I-42d cadmium germanium arsenide (100) on an I4/mmm Ba2ZnN2(001) substrate by ML-r²SCAN+rVV10 (remark: this method failed a lab check) → ideal work of separation 1.13 J/m2
P6/mmm hafnium diboride (0001) on a P2/c indium niobate (010) substrate by ML-r²SCAN+rVV10 (remark: this method failed a lab check) → ideal work of separation 3.43 J/m2
Pm-3m TiRe(111) on P213 RuSi(100) by ML-r²SCAN+rVV10 (remark: this method failed a lab check) → ideal work of separation 5.09 J/m2
Fm-3m germanium telluride (100) on an I4/mmm Sr2ZnN2(001) substrate, coincidence cell 2 by ML-r²SCAN+rVV10 (remark: this method failed a lab check) → ideal work of separation 0.72 J/m2
I-42d magnesium germanium phosphide (110) on a P-3c1 Mg4Nb2O9(0001) substrate by ML-r²SCAN+rVV10 (remark: this method failed a lab check) → ideal work of separation 0.75 J/m2
Pbcn bismuth vanadate (010) on a P42/mnm germanium dioxide (101) substrate, coincidence cell 3 by ML-r²SCAN+rVV10 (remark: this method failed a lab check) → ideal work of separation 1.46 J/m2
P-3m1 tin disulfide (0001) on a Cmce Ba5Sb4(100) substrate by ML-r²SCAN+rVV10 (remark: this method failed a lab check) → ideal work of separation 0.65 J/m2
Pmn21 AgCd2GaS4(010) on an Ia-3 magnesium phosphide (110) substrate by ML-r²SCAN+rVV10 (remark: this method failed a lab check) → ideal work of separation 1.04 J/m2